Properties predicted by machine learning for known or invented materials (not first-principles results):

ML-r²SCAN gives BaAu₃In₂ (P6/mmm) a modulus of rigidity of 20.3 GPa. ML-r2SCAN+U predicts that Ag₃NbO₄ (C2/c) has a modulus of rigidity of 14.4 GPa. ML-r²SCAN predicts that Mg₂InGaP₂Se₂ (P2₁) has a modulus of rigidity of 25.6 GPa. ML-r2SCAN+rVV10 predicts that Ba₆Pt₂Cu (C2/m) has a modulus of rigidity of 6.6 GPa. ML-r²SCAN gives Cu7Se4 (Cm) a modulus of rigidity of 19.1 GPa. ML-r²SCAN gives Sr3Li2O (Pbam) a modulus of rigidity of 9.4 GPa. ML-r²SCAN predicts that Sc₂PtGa₃ (P3m1) has a modulus of rigidity of 61 GPa. ML-r2SCAN+U gives SrGa₂Ni₂Bi₂O₉ (C2) a modulus of rigidity of 36.8 GPa. ML-r²SCAN predicts that SrMg₂Ir₂ (I4/mmm) has a modulus of rigidity of 35.8 GPa. ML-r²SCAN gives Th₂Mg₃Co₂Zn (P31m) a modulus of rigidity of 28.3 GPa. ML-r²SCAN gives Li₉Zr₁₆Au₃S₄ (R3̄m) a modulus of rigidity of 41.9 GPa. ML-r2SCAN+rVV10 predicts that ZrSn₂Se₆ (P3̄1m) has a modulus of rigidity of 18.4 GPa. ML-r²SCAN gives Ta₆Sn₆Zn (R3̄m) a modulus of rigidity of 71 GPa. ML-r²SCAN gives LiZnTlGeP₄ (I4̄) a modulus of rigidity of 31.2 GPa. ML-r²SCAN predicts that CaLaPtRu (Amm2) has a modulus of rigidity of 26.9 GPa. ML-GGA-PBEsol predicts that YRh₂Zn (Pc) has a modulus of rigidity of 46.2 GPa.